Rough figures, taken from calculations and perturbed at random.

Question: For Mn$_{\mathrm{i}}$ diffusion in corundum aluminum(III) oxide (No. 167, charge state +1) (remark: At the highest saddle the closed shell isn't the lowest electronic state; If the spin changes on the way, to 4 unpaired electrons, the barrier in r2SCAN could be as low as 2.69 eV; If the spin changes on the way, to 4 unpaired electrons, the barrier in HSE06 could be as low as 2.47 eV; If the spin changes on the way, to 2 unpaired electrons, the barrier in r2SCAN in the smaller cell could be as low as 3.43 eV), what is the upper bound on the 3D migration barrier in approximate r2SCAN? Answer: about 4.41 eV.
Within the approximate r2SCAN+rVV10 with HSE06 band edges approximation, the n-type Schottky barrier height for P$\bar{6}$2m Pd$_2$Si (0001)/R$\bar{3}$m Bi$_2$Te$_2$Se (0001) (remark: this method failed a lab check: a barrier's change between two metals on one substrate) takes the value about -0.5 eV.
Approximate HSE06 puts the complex binding energy (neutral defects, positive means attraction) for C on O's site next to a vacancy of O in monoclinic HfO2 (P21/c) at about 3.86 eV.
At the approximate PBE0 level, the complex binding energy (O$_{\mathrm{N}}^{1+}$ + Zr$_{\mathrm{Al}}^{1-}$ ⇌ (O$_{\mathrm{N}}$–Zr$_{\mathrm{Al}}$)$^{0}$, positive means attraction) for O on N's site next to Zr on Al's site in wurtzite AlN (P63mc) is 1.12 eV.
Our approximate r2SCAN+rVV10 estimate of the W$_{ad}$ (unrelaxed) for the Mo (100)/1L-SnSe junction (remark: the sheet didn't stay whole) is 4.4 J/m².
Our approximate r2SCAN estimate of the 3D migration barrier for Cu migration by the vacancy mechanism in Ag (Fm-3m, fcc, on Ag's site, paired with a vacancy of Ag) is about 0.77 eV.
Modelling O as an interstitial at the interface of GaAs on Ge(001) (1.55×10¹⁴ per cm²) (remark: a nearly equal site gives another shift) with approximate HSE06, one finds that the band offset shift (GaAs − Ge) is about 0.06 eV.
Evaluating the conduction band lineup (Hg$_{0.375}$Zn$_{0.625}$S$_{0.9375}$Te$_{0.0625}$ measured from Ge) for a Ge/Hg$_{0.375}$Zn$_{0.625}$S$_{0.9375}$Te$_{0.0625}$ heterostructure, pseudomorphic on AlAs(110) (remark: this method failed a lab check: barrier for electrons) with approximate HSE06 + SOC gives -0.4 eV.
According to approximate r2SCAN, the ΔE$_m$ ([0 0 1] direction) for He migration by the interstitial mechanism in HfSiO4 (I41/amd, zircon-type, charge 0) equals about 0.02 eV.
We report the approximate r2SCAN lowest total energy found for defects 2.52 Å apart minus that of the nearest pair in the 0 charge state for a S–Mg defect pair (S$_{\mathrm{C}}$–Mg$_{\mathrm{C}}$) in carbon (No. 227) as 1.72 eV.
Next is CoRu on amorphous ZrO2 (remark: a learned potential made the glass), where approximate r2SCAN puts the W$_{sep}$ (unrelaxed) at about 1.9 J/m².
For Ga on As's site next to Mg on Ga's site in zinc-blende GaAs (F-43m), the approximate HSE06 trap level E$_t$ − E$_v$ (0/3+) is about -0.57 eV.
The value we adopt for the approximate HSE06 migration barrier within the (0 0 1) plane of P migration by the vacancy mechanism in SiC (P63mc, 4H, on Si's site, paired with a vacancy of Si, charge +1) (remark: The program warned of excitonic_instability at the lowest form or on the highest hop, so an electronic state may not be the lowest; At the highest saddle the closed shell isn't the lowest electronic state; If the spin changes on the way, to 2 unpaired electrons, the barrier in r2SCAN could be as low as 5.53 eV; If the spin changes on the way, to 2 unpaired electrons, the barrier in HSE06 could be as low as 6.24 eV) is 6.52 eV.
Within approximate r2SCAN, the 3D migration barrier for Zn migration by the vacancy mechanism in NiSi2 (Fm-3m, fluorite-type, on Ni's site, paired with a vacancy of Ni) (remark: In r2SCAN the search met a form with two or more host atoms on other elements' sites, 3.2 eV under the path's top) comes to 3.3 eV.
What does approximate r2SCAN+rVV10 with HSE06 band edges give for the conduction band lineup (Bi$_2$Te$_3$ measured from SnS) of a Bi$_2$Te$_3$/SnS van der Waals heterostructure (remark: unreliable, as it has next to no gap)? about -1.9 eV.
Property: valence band lineup (Si$_{0.5}$Ge$_{0.5}$ measured from Si); system: the interface of Si$_{0.5}$Ge$_{0.5}$ grown on (001) silicon (remark: the alloy is an ordered stand-in); approximate r2SCAN value: about 0.29 eV.
